These calculated values have been blurred a little, so none is exact.

Applied to a N–vacancy defect pair (NO–VO) in monoclinic HfO2 (P2_1/c, #14), approximate r²SCAN gives the (+4/+3) transition level above the valence band as about 0.5 eV.
In this work, the (+2/+1) double donor level above the valence band for a Ti-for-Hf substitution (TiHf) in orthorhombic HfO2 (Pca2_1, #29) (remark: the host may rearrange around Ti_Hf(+2)) at the approximate HSE06 level is about 0.3 eV.
If you need the activation energy for diffusion for V_Au-mediated Ta_Au diffusion in fcc Au, approximate r²SCAN gives 2.3 eV.
The pair binding energy (energy released on pairing) for Fermi level at the valence band maximum obtained with approximate HSE06 for a Sn–O defect pair (Sn_Si–O_i) in α-quartz SiO2 is 0.93 eV.
